Machine-learning estimates, not calculations

Formula	Space group	System	Method	Migration barrier [eV]
zinc blende gallium(III) phosphide	-	Si hopping between interstitial positions, net charge 0	ML-estimated DFT (r2SCAN)	0.84
monoclinic hafnium dioxide	-	Pd hopping between interstitial positions, net charge 0	estimated hybrid DFT (HSE06)	2.3
fcc iridium	-	vacancy-mediated Hf diffusion on the Ir sublattice	estimated DFT (r2SCAN)	2.51
zinc blende ZnTe	-	vacancy-mediated Sn diffusion on the Zn sublattice, net charge 0	ML-hybrid DFT (HSE06)	1.53
rhombohedral yttrium oxide fluoride	-	vacancy-mediated Ba diffusion on the Y sublattice, net charge -4	ML-DFT (r2SCAN)	3.04
corundum aluminium oxide	-	vacancy-mediated Se diffusion on the O sublattice, doubly positive	ML-predicted hybrid DFT (HSE06)	3.27
zinc blende aluminium arsenide	-	W hopping between interstitial positions, net charge +4	estimated DFT (r2SCAN)	2
zinc blende gallium(III) arsenide	-	Lu hopping between interstitial positions, triply positive	surrogate DFT (r2SCAN)	1.66
zinc blende ZnSe	-	vacancy-mediated P diffusion on the Se sublattice, singly negative	ML-predicted hybrid DFT (HSE06)	2.33
Ni	Fm-3m	Cd migration by the vacancy mechanism, fcc, on Ni's site, paired with a vacancy of Ni	ML-estimated DFT (r2SCAN)	1.36
BN	F-43m	La migration by the vacancy mechanism, zinc-blende, on B's site, paired with a vacancy of B, charge -3	ML-predicted DFT (r2SCAN)	3.92
bixbyite yttrium(III) oxide	-	vacancy-mediated Sr diffusion on the Y sublattice, net charge -4	ML-predicted DFT (r2SCAN)	2.62
Y3Al5O12	Ia-3d	Co migration by the interstitial mechanism, garnet, charge +1	ML-DFT (r2SCAN)	0.65
bixbyite scandium(III) oxide	-	Hf hopping between interstitial positions, net charge +4	ML-estimated DFT (r2SCAN)	2.26
SiC	P63mc	F migration by the vacancy mechanism, 4H, on Si's site, paired with a vacancy of Si, charge +1	ML-estimated hybrid DFT (HSE06)	6.26
ZrO2	P21/c	Cl migration by the interstitial mechanism, monoclinic, charge +3	estimated hybrid DFT (HSE06)	2.1
bulk 2H-tungsten disulphide	-	Ge hopping between interstitial positions, net charge +4	surrogate hybrid DFT (HSE06)	1.43
SnO	P4/nmm	Cr migration by the interstitial mechanism, tetragonal, charge +3	ML-DFT (r2SCAN)	1.02
α-quartz germanium oxide	-	vacancy-mediated I diffusion on the O sublattice, triply positive	ML-estimated DFT (r2SCAN)	2.91
BeO	P63mc	F migration by the vacancy mechanism, wurtzite, on O's site, paired with a vacancy of O, charge -1	surrogate DFT (r2SCAN)	5.14
cuprite dicopper oxide	-	Ge hopping between interstitial positions, net charge +4	ML-DFT (r2SCAN)	0.99
Si3N4	P63/m	B migration by the interstitial mechanism, β-phase, charge +3	surrogate hybrid DFT (HSE06)	0.69
rhombohedral lithium metatantalate	-	Au hopping between interstitial positions, singly negative	ML-estimated hybrid DFT (HSE06)	1.18
zinc blende gallium(III) antimonide	-	vacancy-mediated Sr diffusion on the Ga sublattice, net charge -4	ML-predicted DFT (r2SCAN)	2.41
hcp ruthenium metal	-	vacancy-mediated O diffusion on the Ru sublattice	ML-DFT (r2SCAN)	1.53
α-quartz silicon dioxide	-	vacancy-mediated Se diffusion on the O sublattice, doubly positive	surrogate DFT (r2SCAN)	3.75
TiO2	P42/mnm	F migration by the interstitial mechanism, rutile, charge -1	ML-predicted DFT (r2SCAN)	0.5
diamond-cubic elemental silicon	-	vacancy-mediated C diffusion on the Si sublattice, singly negative	ML-estimated DFT (r2SCAN)	2.63
fluorite-type calcium difluoride	-	vacancy-mediated Nb diffusion on the Ca sublattice, singly negative	estimated hybrid DFT (HSE06)	2.57
zinc blende cadmium(II) telluride	-	In hopping between interstitial positions, singly positive	surrogate DFT (r2SCAN)	0.87
HfSiO4	I41/amd	Pt migration by the interstitial mechanism, zircon-type, charge +1	ML-hybrid DFT (HSE06)	0.79
wurtzite gallium(III) nitride	-	B hopping between interstitial positions, singly negative	ML-predicted DFT (r2SCAN)	1.63